ML-DFT (r2SCAN) gives RbCuSb3 (Cmcm) a phonon-limited resistivity at 300 K of 33.4 μΩ cm. ML-DFT (r2SCAN) predicts that Al5Cu3Y2 (P4mm) has a phonon-limited resistivity at 300 K of 13.5 μΩ cm. ML-PBEsol with spin–orbit coupling predicts that B4LaPd6Zn (P6_3/mmc) has a phonon-limited resistivity at 300 K of 41.4 μΩ cm. ML-PBEsol with spin–orbit coupling gives Dy2FeHfRu2 (R-3m) a phonon-limited resistivity at 300 K of 43.4 μΩ cm. ML-DFT (r2SCAN) gives P4S3Y8 (I4mm) a phonon-limited resistivity at 300 K of 34.0 μΩ cm. ML-DFT (r2SCAN) predicts that BrO5Rh5 (C2/m) has a phonon-limited resistivity at 300 K of 49 μΩ cm. ML-DFT (r2SCAN) gives Tc3InN (Pm-3m) a phonon-limited resistivity at 300 K of 28.7 μΩ cm. ML-DFT (r2SCAN) predicts that Te5Ti3 (P-1) has a phonon-limited resistivity at 300 K of 154 μΩ cm. ML-DFT (r2SCAN) predicts that Al2SrZn2 (I4/mmm) has a phonon-limited resistivity at 300 K of 10.7 μΩ cm. ML-DFT (r2SCAN) predicts that Ni2H (I4/mmm) has a phonon-limited resistivity at 300 K of 6.8 μΩ cm. ML-DFT (r2SCAN) gives Ti7V8NiC14 (Cmm2) a phonon-limited resistivity at 300 K of 64 μΩ cm. ML-DFT (r2SCAN) predicts that Sn3Hf2Ga3 (Cmcm) has a phonon-limited resistivity at 300 K of 34.8 μΩ cm. ML-DFT (r2SCAN) predicts that IrGe (Pnma) has a phonon-limited resistivity at 300 K of 36.3 μΩ cm. ML-DFT (PBEsol) gives CLaTa2 (P6_3/mmc) a phonon-limited resistivity at 300 K of 37.7 μΩ cm. ML-DFT (r2SCAN) gives Ni2Pd4Te (P4/mmm) a phonon-limited resistivity at 300 K of 21.9 μΩ cm. ML-DFT (r2SCAN) predicts that ordered Hf1.5Ti0.5CSb (P3m1) has a phonon-limited resistivity at 300 K of 26.0 μΩ cm. ML-DFT (PBEsol) predicts that Ba2S5SbZn (Cmc2_1) has a phonon-limited resistivity at 300 K of 130 μΩ cm. ML-DFT (r2SCAN) gives CuGeZr2 (P2_1/m) a phonon-limited resistivity at 300 K of 51 μΩ cm. ML-PBEsol with spin–orbit coupling gives AlSi2Zr (P4/nmm) a phonon-limited resistivity at 300 K of 20.8 μΩ cm. ML-DFT (r2SCAN) gives CaNi3Ge2 (P63/mmc) a phonon-limited resistivity at 300 K of 12.0 μΩ cm. ML-DFT (r2SCAN) gives B2MgNi3 (P6_222) a phonon-limited resistivity at 300 K of 34.3 μΩ cm. ML-DFT (r2SCAN) gives Ga9P13Y (Pnnm) a phonon-limited resistivity at 300 K of 77 μΩ cm. ML-DFT (r2SCAN) predicts that Sr10Mg4Ta5Ga4W5 (C2/m) has a phonon-limited resistivity at 300 K of 90 μΩ cm. ML-PBEsol with spin–orbit coupling predicts that Ba3Sb2Se9Sr (P3m1) has a phonon-limited resistivity at 300 K of 92 μΩ cm.